Ga3IrBa4 in Pmm2, orthorhombic; ML-r2SCAN meta-GGA; imaginary part of the relative permittivity at 633 nm: 14.2
Hf3Rb2OF12 in R-3m, rhombohedral; ML-r2SCAN meta-GGA; estimated volume deformation potential of the band gap a_V: -2.71 eV
Ba2In3Y2 in C2/m; ML-r2SCAN meta-GGA; imaginary part of the interband dielectric function at 5 eV: 4.99
Fe4SrRaO8 in P-31m, trigonal, (10-10) face, from the bulk band edges; ML-r2SCAN+U; E_vac − E_CBM: 2.33 eV
Bi2GaTa2Zr8B8 in Pmm2, orthorhombic; ML-r2SCAN meta-GGA; cohesive energy including spin-orbit coupling: 6.34 eV/atom
iodine in R-3m, rhombohedral, (111) face; ML-r2SCAN+rVV10; mean tensile surface stress (τ_11 + τ_22)/2: 0.13 N/m
Al4NiFe2Mn in R-3m, rhombohedral; ML-r2SCAN meta-GGA; imaginary part of the interband dielectric function at 1.5 eV: 23.2
Au3GeS4 in I-42m, tetragonal; ML-r2SCAN meta-GGA; elastic stiffness C13: 68 GPa
NiSCa2 in Cmmm, orthorhombic; ML-r2SCAN meta-GGA; density of states at the Fermi level with spin-orbit coupling: 0.332 per eV per atom
ScIn3S6 in R3; ML-r2SCAN shifted to the HSE06 gap; RI at 589 nm: 3.01
Ag6TaSbTe4Se4 in Fmm2, orthorhombic; ML-r2SCAN+rVV10 shifted to the HSE06 gap; Δn(λ → ∞): 0.106
LaIn2Co6Si2Sn7 in P-3, trigonal; ML-r2SCAN meta-GGA; imaginary part of the interband dielectric function at 3 eV: 20.6